Estimated by a model fitted to DFT

crystal  symmetry  case  theory  result
3C-SiC  F-43m  In on C's site next to Sc on Si's site  ML-predicted HSE06  E_b (> 0 is attractive) for E_F at the CBM -0.27 eV
orthorhombic hafnium dioxide  Pca21, no. 29  Cu_i-Ca_Hf associate  surrogate HSE06  E_b (> 0 is attractive) for Ca_Hf^-2 + Cu_i^-1 ⇌ (Ca_Hf-Cu_i)^-3 0.17 eV